Learned estimates of DFT results for known or invented materials (not simulated directly):

We ran ML-DFT-r2SCAN on orthorhombic MnSi₁₇N₂₄ (space group Immm, no. 71) and found that its hole effective mass mp* is 1.82 m_e.
When monoclinic RbSr₂NpO₆ (space group P2₁/c, no. 14) is calculated with ML-DFT-r2SCAN, the hole effective mass mp* is 4.5 m_e.